Approximate values from a learned model (not calculations)

ZnTa2O5 (P42/n) by ML-r²SCAN => effective mass of holes 1.93 m_e
Sc4Hf2TaWRu8 (P4/mmm) by ML-r²SCAN => estimated E_gap 0.00 eV